Machine-learning estimates, not calculations

We ran estimated r2SCAN+rVV10 on orthorhombic MgB7 (010) on ReO3-type ScF3 (110) and found that its W_sep is 1.51 J/m^2. We ran estimated r2SCAN+rVV10 on hexagonal Dy (0001) on cubic ZrO2 (110) (remark: this method failed a lab check: work of separation) and found that its W_sep is 2.13 J/m^2. We ran estimated r2SCAN+rVV10 on rhombohedral Ni3C (10-14) on tetragonal CoPt (101) and found that its W_sep is 3.81 J/m^2. When zircon-type CaCrO4 (101) on orthorhombic Ba3P4 (010) is calculated with estimated r2SCAN+rVV10, the W_sep is 0.98 J/m^2.